Estimated by a model fitted to DFT

We ran surrogate HSE on a defect pair of interstitial iron and an indium dopant on a gallium site in beta-gallium(III) oxide (No. 12) and found that its binding energy (neutral pair from neutral constituents, isolated defects minus complex) is 0.07 eV.

When a defect pair of interstitial iron and a substitutional nitrogen dopant in germanium is calculated with ML-HSE, the binding energy (N_Ge (q = -1) + Feᵢ (q = +1) -> (N_Ge-Feᵢ) (q = 0), isolated defects minus complex) is 1.4 eV.

We ran estimated HSE on a defect pair of a zinc-site vacancy and a potassium dopant on a zinc site in zinc(II) oxide and found that its binding energy (EF at midgap, isolated defects minus complex) is 0.62 eV.

When a defect pair of an oxygen dopant on a phosphorus site and an arsenic dopant on a phosphorus site in indium(III) phosphide is calculated with ML-estimated HSE, the binding energy (As_P (q = 0) + O_P (q = 0) -> (As_P-O_P) (q = 0), isolated defects minus complex) is 0.11 eV.

When a defect pair of interstitial potassium and a gold dopant on a carbon site in 4H-silicon carbide (No. 186) is calculated with ML-estimated HSE, the binding energy (Au_C (q = -1) + Kᵢ (q = +1) -> (Au_C-Kᵢ) (q = 0), isolated defects minus complex) is 1.12 eV.

When Ag on Si's site next to a vacancy of Si in Si2N2O (Cmc21) is calculated with ML-predicted HSE, the binding energy (Ag_Si (q = -3) + V_Si (q = -3) -> (Ag_Si-V_Si) (q = -6), isolated defects minus complex) is -2.04 eV.

We ran ML-predicted HSE on a defect pair of a zirconium dopant on an indium site and a sulfur dopant on an oxygen site in bixbyite indium(III) oxide and found that its binding energy (Fermi level at the host's own trapped hole's level, isolated defects minus complex) is -1.63 eV.

When Sb on Sn's site next to Ti on Sn's site in rutile SnO2 (P42/mnm) is calculated with surrogate HSE, the binding energy (Sb_Sn (q = +1) + Ti_Sn (q = +1) -> (Sb_Sn-Ti_Sn) (q = +2), isolated defects minus complex) is -0.19 eV.

We ran ML-predicted HSE on a defect pair of interstitial cobalt and a substitutional bismuth dopant in silicon and found that its binding energy (Bi_Si (q = +1) + Coᵢ (q = 0) -> (Bi_Si-Coᵢ) (q = +1), isolated defects minus complex) is -0.03 eV.

When Ge on Al's site next to interstitial F in zinc-blende AlAs (F-43m) is calculated with estimated HSE, the binding energy (Ge_Al (q = +1) + Fᵢ (q = +1) -> (Ge_Al-Fᵢ) (q = +2), isolated defects minus complex) is -0.4 eV.

We ran surrogate HSE on a defect pair of interstitial copper and a boron dopant on a magnesium site in magnesia and found that its binding energy (EF at the CBM, isolated defects minus complex) is 2.82 eV.

When Sc on Ga's site next to interstitial N in InGaZnO4 (P2/m) (an ordered alloy) is calculated with surrogate HSE, the binding energy (EF at midgap, isolated defects minus complex) is 0.25 eV.

When Au on Ge's site next to interstitial Be in zinc-blende SiGe (F-43m) (an ordered alloy) is calculated with ML-estimated HSE, the binding energy (neutral pair from neutral constituents, isolated defects minus complex) is 1.33 eV.

When a defect pair of interstitial nitrogen and a gallium-site vacancy in gallium(III) nitride is calculated with ML-estimated HSE, the binding energy (neutral pair from neutral constituents, isolated defects minus complex) is 4.8 eV.

We ran ML-estimated HSE on a defect pair of a tantalum dopant on a copper site and a carbon dopant on a copper site in cuprite copper(I) oxide and found that its binding energy (C_Cu (q = 0) + Ta_Cu (q = +2) -> (C_Cu-Ta_Cu) (q = +2), isolated defects minus complex) is 0.62 eV.

We ran ML-predicted HSE on a defect pair of interstitial beryllium and a lanthanum dopant on a hafnium site in monoclinic hafnia and found that its binding energy (La_Hf (q = -1) + Beᵢ (q = +2) -> (La_Hf-Beᵢ) (q = +1), isolated defects minus complex) is 0.7 eV.

We ran ML-HSE on a defect pair of interstitial nitrogen and a lithium dopant on a silicon site in α-quartz silicon dioxide and found that its binding energy (neutral pair from neutral constituents, isolated defects minus complex) is 4.76 eV.

We ran estimated HSE on a defect pair of a silicon dopant on an oxygen site and a bromine dopant on an oxygen site in alpha-aluminum oxide and found that its binding energy (Br_O (q = -1) + Si_O (q = -2) -> (Br_O-Si_O) (q = -3), isolated defects minus complex) is 0.87 eV.

When Te on P's site next to interstitial C in zinc-blende GaP (F-43m) is calculated with ML-estimated HSE, the binding energy (Te_P (q = +1) + Cᵢ (q = -2) -> (Te_P-Cᵢ) (q = -1), isolated defects minus complex) is 1.14 eV.

We ran estimated HSE on a defect pair of a substitutional indium dopant and a substitutional germanium dopant in cubic diamond (carbon) and found that its binding energy (Ge_C (q = 0) + In_C (q = +1) -> (Ge_C-In_C) (q = +1), isolated defects minus complex) is 0.86 eV.

When a defect pair of a germanium dopant on a lanthanum site and a gallium dopant on a lanthanum site in hexagonal lanthana (No. 164) is calculated with ML-estimated HSE, the binding energy (Ga_La (q = +1) + Ge_La (q = +1) -> (Ga_La-Ge_La) (q = +2), isolated defects minus complex) is 0.33 eV.

We ran ML-HSE on Cu on Mo's site next to Si on Mo's site in 2H-MoS2 (P63/mmc) and found that its binding energy (Cu_Mo (q = -1) + Si_Mo (q = -1) -> (Cu_Mo-Si_Mo) (q = -2), isolated defects minus complex) is 0.46 eV.

When C on Se's site next to Mn on Zn's site in zinc-blende ZnSe (F-43m) is calculated with surrogate HSE, the binding energy (C_Se (q = -1) + Mn_Zn (q = 0) -> (C_Se-Mn_Zn) (q = -1), isolated defects minus complex) is 0.76 eV.

When a defect pair of interstitial cobalt and a sulfur dopant on an oxygen site in m-zirconium dioxide is calculated with ML-HSE, the binding energy (S_O (q = 0) + Coᵢ (q = +1) -> (S_O-Coᵢ) (q = +1), isolated defects minus complex) is 0.31 eV.

We ran ML-estimated HSE on a defect pair of interstitial aluminum and a silicon dopant on an aluminum site in aluminum nitride and found that its binding energy (neutral pair from neutral constituents, isolated defects minus complex) is 2.55 eV.

When a defect pair of interstitial copper and a gallium dopant on a calcium site in calcium fluoride (No. 225) is calculated with surrogate HSE, the binding energy (Ga_Ca (q = +1) + Cuᵢ (q = +2) -> (Ga_Ca-Cuᵢ) (q = +3), isolated defects minus complex) is -0.31 eV.

When a defect pair of a zinc dopant on a zirconium site and a scandium dopant on a zirconium site in ordered Hf₀.₅Zr₀.₅O₂ (No. 7) (an ordered alloy) is calculated with ML-estimated HSE, the binding energy (Sc_Zr (q = 0) + Zn_Zr (q = 0) -> (Sc_Zr-Zn_Zr) (q = 0), isolated defects minus complex) is 0.79 eV.

When a defect pair of a selenium dopant on a tellurium site and a lithium dopant on a zinc site in zinc telluride is calculated with estimated HSE, the binding energy (Li_Zn (q = -1) + Se_Te (q = 0) -> (Li_Zn-Se_Te) (q = -1), isolated defects minus complex) is 0.26 eV.

We ran surrogate HSE on Ti on Ge's site next to interstitial Cl in alpha-quartz GeO2 (P3121) and found that its binding energy (EF at the CBM, isolated defects minus complex) is 0.7 eV.

When a defect pair of a nitrogen-site vacancy and a tantalum dopant on a boron site in h-boron nitride (No. 194) is calculated with surrogate HSE, the binding energy (neutral pair from neutral constituents, isolated defects minus complex) is 4.62 eV.

We ran ML-estimated HSE on a defect pair of interstitial sodium and a potassium dopant on a tungsten site in 2H-tungsten diselenide and found that its binding energy (K_W (q = -1) + Naᵢ (q = +1) -> (K_W-Naᵢ) (q = 0), isolated defects minus complex) is 0.75 eV.